Machine-learning estimates, not calculations

[ML-estimated r2SCAN+rVV10] I4/mcm TiSb2(112) on R3m MoS2(0001) (remark: this method failed a lab check: work of separation): interface separation energy = 0.5 J m⁻²
[ML-estimated r2SCAN+rVV10] orthorhombic IrSi(101)/hexagonal Cr2AlC(0001): interface separation energy = 4.8 J m⁻²